Estimates, from a fitted model

# ML-estimated fusion temperature [kelvin]; ML-estimated characteristic Debye temperature [K]; ML-estimated bulk modulus B [gigapascals]; ML-estimated formation enthalpy [eV/atom]
YAs12Ru4 [Im-3]: 1506 360 133 -0.47
F3Zn: 741 350 33.8 -2.06
InTeCl: 814 150 21.2 -0.80
Ca3Be2Te5: 1446 230 41.7 -1.22
Cs2SI6: 738 100 12.3 -0.74
ZrTi3Ag: 1370 320 106 -0.07
Ti2Ga2O7: 1618 550 142 -2.76
BiAg2I2Cl3: 656 120 21.8 -0.63
Na2S3Zr: 1401 320 40.6 -1.70
CsW3Se3 [P63/m]: 1450 160 33.5 -0.67
Na4GdHgAsP2: 1132 240 37.7 -0.72
Ca3Ta6TeO21: 2064 440 149 -3.00
Cr3Ni2H8: 924 590 116 -0.03
Ca3P2F12: 694 300 33.7 -3.47
GdSc [Im-3m]: 1525 220 44.0 -0.10
VSc3 [I4/mmm]: 1532 340 65 -0.04
RbGe2F5: 552 220 17.9 -2.44
LaSe5: 928 180 27.4 -0.98
TeCl: 447 150 15.5 -0.36
TbSi2W2: 2344 360 169 -0.48
Mn4C3: 1694 610 203 -0.10
Cs3ErBr6: 1076 120 13.1 -2.18
Nd0.79Y0.21: 1243 170 34.4 -0.05
AuSbS2: 806 170 30.8 -0.18
Cs3TlCl6: 734 110 12.4 -1.75
KCoBr3: 743 150 17.1 -1.25
Tm26Ni8Ge9: 1505 240 74 -0.72
MnLi5: 575 310 19.1 0.07
K2NaAlCl6: 797 260 22.9 -2.16
Gd4Zr4FeBi2O18: 1903 400 139 -3.15
TbTe3Br15: 536 120 11.3 -0.77
TlO2: 1145 260 146 -0.57